Learned estimates of DFT results for known or invented materials.

When triclinic C1 F4 O3 Rb1 Te1 (space group #2) is calculated with ML-DFT (r2SCAN), the ΔE to next CB is 0.37 eV.
When β-K2SO4-type potassium selenate is calculated with ML-DFT (r2SCAN), the ΔE to next CB is 0.83 eV.
We ran ML-r²SCAN+rVV10 on Rb5NaH6 (space group C2/m) and found that its ΔE to next CB is 0.62 eV.
We ran ML-r²SCAN+rVV10 on monoclinic K5 Sb3 Sn1 (space group #14) and found that its ΔE to next CB is 0.05 eV.
When tetragonal Cs1 O2 Sc1 (space group #129) is calculated with ML-DFT (r2SCAN), the ΔE to next CB is 0.28 eV.
We ran ML-DFT (r2SCAN) on cubic titanium pyrophosphate (space group #205) and found that its ΔE to next CB is 0.00 eV.
When orthorhombic Ag1 Br3 Cs1 Rb1 (space group #62) is calculated with ML-r²SCAN+rVV10, the ΔE to next CB is 0.64 eV.
We ran ML-DFT (r2SCAN) on Na2Mn2(C2O4)F6 (space group C2/c) and found that its ΔE to next CB is 0.24 eV.
We ran ML-DFT (r2SCAN) on monoclinic Ag1 Nd1 O12 P4 (space group #15) and found that its ΔE to next CB is 0.72 eV.
We ran ML-DFT (r2SCAN) on tetragonal Ba1 Ge1 Sr1 (space group #129) and found that its ΔE to next CB is 0.39 eV.
When triclinic Ba1 Bi1 Na2 S8 W1 (space group #2) is calculated with ML-r²SCAN+rVV10, the ΔE to next CB is 0.22 eV.
When C13H9N3O6P2 (space group P-1) is calculated with ML-r²SCAN+rVV10, the ΔE to next CB is 0.08 eV.
We ran ML-DFT (r2SCAN) on orthorhombic As3 Ba1 S6 Tl1 (space group #43) and found that its ΔE to next CB is 0.02 eV.
We ran ML-r²SCAN+rVV10 on monoclinic Cs2 O2 S2 W1 (space group #15) and found that its ΔE to next CB is 0.10 eV.
We ran ML-DFT (r2SCAN) on AgPtBO4 (space group Imma) and found that its ΔE to next CB is 0.19 eV.
We ran ML-DFT (r2SCAN) on trigonal Al2 Ba1 Ge2 O8 (space group #147) and found that its ΔE to next CB is 2.11 eV.
When orthorhombic Pd1 Rb2 Se2 (space group #71) is calculated with ML-r²SCAN+rVV10, the ΔE to next CB is 2.57 eV.
When Bi2(SeO4)3 (space group C2/c) is calculated with ML-DFT (r2SCAN), the ΔE to next CB is 0.11 eV.
When triclinic B2 Ni1 O6 Sr2 (space group #1) is calculated with ML-DFT (r2SCAN), the ΔE to next CB is 0.49 eV.
When Sc3Sb5O12 (space group I-43m) is calculated with ML-DFT (r2SCAN), the ΔE to next CB is 0.00 eV.
We ran ML-DFT (r2SCAN) on monoclinic BYF (space group #8) and found that its ΔE to next CB is 0.41 eV.
We ran ML-DFT (r2SCAN) on Rb3ClO4 (space group Pmn21) and found that its ΔE to next CB is 0.12 eV.
We ran ML-DFT (r2SCAN) on trigonal F1 O2 Se1 Tl1 (space group #157) and found that its ΔE to next CB is 0.56 eV.
We ran ML-DFT (r2SCAN) on HfP2O7 (space group Pnnm) and found that its ΔE to next CB is 0.07 eV.